# Surrogate-model predictions for materials that may not exist (not calculations)

ML-r2SCAN with HSE06 band edges gives an arsenic vacancy (V$_{As}$) in SrSnAs$_{2}$ [P2$_{1}$/c] (growth conditions giving the lowest defect formation energy) (remark: further charges may be stable) a defect formation energy E^f for a mid-gap Fermi level of 1.1 eV.
ML-r2SCAN predicts that the (201) face of lithium manganese uranium sulfide Li3Mn2US6 [C2/m, monoclinic] has a VBM depth below vacuum of 4.9 eV.
ML-DD-RSH-CAM with spin-orbit coupling predicts that BaScSiO$_{4}$F [C2/c] has a predicted band gap E$_{g}$ of 8.4 eV.
ML-DD-r2SCANH with spin-orbit coupling predicts that SrFe3Bi2W2O15 [P1] has a predicted band gap E$_{g}$ of 2.0 eV.
ML-r2SCAN predicts that AcInSi$_{17}$NiGe$_{15}$ [R-3m] has a plasma frequency ω$_{p}$ of 1.1 eV.
ML-r2SCAN predicts that amorphous Ga$_{0.78}$Zr$_{0.22}$O$_{1.61}$ (remark: a learned potential made the glass) has a static dielectric constant ε$_{0}$ of 14.
ML-r2SCAN+rVV10 gives Rh(111) on Ta3N5(011) (pseudobrookite structure) (remark: this method failed a lab check) an ideal work of separation of 2.2 J m-2.
ML-r2SCAN+rVV10 gives P2$_{1}$/m Pt$_{6}$Si$_{5}$(001) grown on Pm-3m YPd$_{3}$(110) (remark: this method failed a lab check) an ideal work of separation of 3.8 J m-2.
ML-r2SCAN predicts that Ti$_{2}$MnCo [Fm-3m] has a plasma frequency ω$_{p}$ of 3.4 eV.
ML-HSE06 gives amorphous Si$_{0.42}$La$_{0.35}$Ca$_{0.23}$O$_{1.595}$ (remark: a learned potential made the glass) a predicted electronic band gap taking tail states into account of 5.5 eV.
an ML model of a learned potential gives amorphous Si58Sc42 oxynitride with 9% N a dens. of 2.9 g/cm^3.
ML-r2SCAN gives Sr$_{8}$La$_{5}$Sb$_{4}$S$_{7}$ [P2$_{1}$/m] a bulk modulus of 50 GPa.
ML-r2SCAN+rVV10 predicts that Ba$_{2}$LaIn$_{2}$Bi$_{4}$ [C2/m] has an enthalpy of formation of -0.8 eV atom⁻¹.
ML-r2SCAN predicts that a (321)-oriented GaCr$_{3}$ surface [Pm-3n] has a surface formation energy of 1.8 J m-2.
ML-r2SCAN with HSE06 band edges gives LaSn$_{3}$ in contact with 6H-SiC(000-1) (remark: this method failed a lab check) a Φ$_{Bn}$ of 2.3 eV.
ML-HSE06 predicts that a (110)-oriented NiF$_{2}$ surface [P4$_{2}$/mnm] (from the bulk band edges) has a VBM depth below vacuum of 9.6 eV.